According to ML-r2SCAN with HSE06 band edges, Mg on Cu's site in AgCuS in Pnma (in the growth that favours it most) (remark: further charges may be stable) has a formation energy with Fermi level in mid gap of 1.52 eV.
According to ML-r2SCAN with HSE06 band edges, the Si_Be defect in BeAg2SiS4 in I-4 (in the growth environment that most promotes this defect) (remark: further charges may be stable) has a formation energy with Fermi level in mid gap of 2.18 eV.
According to ML-r2SCAN with HSE06 band edges, the K_Ba defect in Ga4BaO7 in Pmn21 (in the growth environment that most promotes this defect) (remark: further charges may be stable) has a formation energy with Fermi level in mid gap of 0.88 eV.
At the ML model of the study of a defect (r2SCAN, against HSE06's band edges, with one trapped carrier's self-interaction removed) level, the S_O defect in NbSnO3F in Pna21 (remark: further charges may be stable) shows a defect's formation energy in mid-gap, under the growth that favours it of 1.44 eV.
According to an ML model of the study of a defect (r2SCAN, against HSE06's band edges), the B_N defect in La2NHCl2 in Ibam (remark: further charges may be stable) has a defect's formation energy in mid-gap, under the growth that favours it of 1.34 eV.
According to ML-r2SCAN with HSE06 band edges, the F_S defect in luzonite (Cu3AsS4) (in the growth environment that most promotes this defect) (remark: further charges may be stable) has a formation energy with Fermi level in mid gap of 1.08 eV.
According to ML-r2SCAN+rVV10 with HSE06 band edges, N on Te's site in BiSiTe3 in P-31m (in the growth that favours it most) (remark: further charges may be stable) has a formation energy with Fermi level in mid gap of 3.18 eV.
At the ML model of the study of a defect (r2SCAN, against HSE06's band edges) level, C vacancy in InSi29C29N in P31m (remark: further charges may be stable) shows a defect's formation energy in mid-gap, under the growth that favours it of 3.04 eV.
At the ML model of the study of a defect (r2SCAN, against HSE06's band edges, with one trapped carrier's self-interaction removed) level, the Va_Bi defect in bixbyite-type bismuth oxide (remark: further charges may be stable) shows a defect's formation energy in mid-gap, under the growth that favours it of 1.56 eV.
According to ML-r2SCAN with HSE06 band edges, the Va_Te defect in Ba3MgTe4 in P-43m (in the growth environment that most promotes this defect) (remark: further charges may be stable) has a formation energy with Fermi level in mid gap of 0.70 eV.
According to ML-r2SCAN+rVV10 with HSE06 band edges, the P_N defect in GaBa2GeN in P21/m (in the growth environment that most promotes this defect) (remark: further charges may be stable) has a formation energy with Fermi level in mid gap of 0.95 eV.
According to ML-r2SCAN+rVV10 with HSE06 band edges, Se vacancy in Mo2SeO3 in P3m1 (in the growth that favours it most) (remark: further charges may be stable) has a formation energy with Fermi level in mid gap of 1.41 eV.
At the ML model of the study of a defect (r2SCAN, against HSE06's band edges) level, interstitial H in SrTiO3 in R3m (remark: further charges may be stable) shows a defect's formation energy in mid-gap, under the growth that favours it of 0.57 eV.
At the ML-r2SCAN with HSE06 band edges level, the H_i defect in Sn3TiO8 in Immm (in the growth environment that most promotes this defect) (remark: further charges may be stable) shows a formation energy with Fermi level in mid gap of -0.15 eV.
At the ML-r2SCAN with HSE06 band edges level, the H_i defect in Ag8GeS6 in Pna21 (in the growth environment that most promotes this defect) (remark: further charges may be stable) shows a formation energy with Fermi level in mid gap of 0.86 eV.
According to an ML model of the study of a defect (r2SCAN+rVV10, against HSE06's band edges), interstitial H in Ga4Sb3As in I-42m (remark: further charges may be stable) has a defect's formation energy in mid-gap, under the growth that favours it of 1.99 eV.
At the ML-r2SCAN with HSE06 band edges level, the Ce_Ga defect in GaLuCO in C2/m (in the growth environment that most promotes this defect) (remark: further charges may be stable) shows a formation energy with Fermi level in mid gap of 2.82 eV.
At the ML model of the study of a defect (r2SCAN, against HSE06's band edges, with one trapped carrier's self-interaction removed) level, the Co_i defect in Ta4CaO11 in P6322 (remark: further charges may be stable) shows a defect's formation energy in mid-gap, under the growth that favours it of -0.08 eV.
At the ML-r2SCAN with HSE06 band edges level, Cd on Se's site in Cd5Bi2Se6O2 in I-4m2 (in the growth that favours it most) (remark: further charges may be stable) shows a formation energy with Fermi level in mid gap of 0.71 eV.
According to ML-r2SCAN with HSE06 band edges, the W_Ta defect in TaLi5O5 in C2/m (in the growth environment that most promotes this defect) (remark: further charges may be stable) has a formation energy with Fermi level in mid gap of -0.15 eV.
According to ML-r2SCAN with HSE06 band edges, the Se_Be defect in beryllium selenide in P63mc (in the growth environment that most promotes this defect) (remark: further charges may be stable) has a formation energy with Fermi level in mid gap of 2.75 eV.
At the ML-r2SCAN with HSE06 band edges level, the O_P defect in rhodium diphosphide in P21/c (in the growth environment that most promotes this defect) (remark: further charges may be stable) shows a formation energy with Fermi level in mid gap of 1.69 eV.
At the ML-r2SCAN+rVV10 with HSE06 band edges level, the Al_i defect in Al4GaSb5 in Imm2 (in the growth environment that most promotes this defect) (remark: further charges may be stable) shows a formation energy with Fermi level in mid gap of 2.51 eV.
At the ML model of the study of a defect (r2SCAN, against HSE06's band edges) level, Nb on O's site in Na6LuNbTc2O14 in C2/c (remark: further charges may be stable) shows a defect's formation energy in mid-gap, under the growth that favours it of 2.50 eV.